Surrogate-model predictions

Pd₃Sn(100) on a PdTe(101̄0) substrate by ML-predicted r2SCAN+rVV10 -> ideal work of separation (W_sep) 2.21 J/m2
Ca₃SiO(100) on an AlTaO₄(010) substrate by ML-predicted r2SCAN+rVV10 -> ideal work of separation (W_sep) 1.18 J/m2
La₂Si₂O₇(001) on a CdSiAs₂(110) substrate by ML-predicted r2SCAN+rVV10 -> ideal work of separation (W_sep) 0.85 J/m2
Fm-3m TbN(100) on Pnna GeAsSe(001) by ML-predicted r2SCAN+rVV10 -> ideal work of separation (W_sep) 0.66 J/m2
Pm-3n Nb3Te(110) on R-3m B6P(10-11) by ML-predicted r2SCAN+rVV10 (remark: this method failed a lab check: work of separation) -> ideal work of separation (W_sep) 5.66 J/m2
Ni₃N(101̄1) on a PdAs₂(110) substrate by ML-predicted r2SCAN+rVV10 -> ideal work of separation (W_sep) 3.04 J/m2
HfB₂(0001) on a TaSb₂(101̄) substrate by ML-predicted r2SCAN+rVV10 -> ideal work of separation (W_sep) 2.77 J/m2
Ce(111)–Mo₂B(101) (CuAl2 structure) interface by ML-predicted r2SCAN+rVV10 (remark: this method has passed no lab check, and failed one on pairs that react) -> separation work 3.73 J/m2